β-Al$_{0.75}$Ga$_{1.25}$O$_3$/β-Al$_{1.5}$Ga$_{0.5}$O$_3$ interface, (010) orientation, at the in-plane lattice constant of β-In$_{0.25}$Ga$_{1.75}$O$_3$ by an ML model of a dielectric-dependent hybrid+SOC (remark: this method failed a lab check) => conduction band discontinuity ΔE$_c$ (positive if higher in the second layer) 0.66 eV
PbZr$_{0.25}$Ti$_{0.75}$O$_3$/Sr$_{0.5}$Pb$_{0.5}$ZrO$_3$ interface, (001) orientation, at the in-plane lattice constant of KNbO$_3$ by an ML model of a dielectric-dependent hybrid+SOC (remark: this method failed a lab check) => conduction band discontinuity ΔE$_c$ (positive if higher in the second layer) 1.64 eV